Estimates for ideal, clean interfaces

ML-estimated r²SCAN+rVV10 predicts that a Fm-3m Ir2P(111)/F-43m ZnSe(110) junction (remark: this method failed a lab check: work of separation) has a work of separation of 1.3 J/m².
ML-estimated r²SCAN+rVV10 predicts that a Pna21 LiB3O5(100)/F-43m ZnTe(110) junction has a work of separation of 0.6 J/m².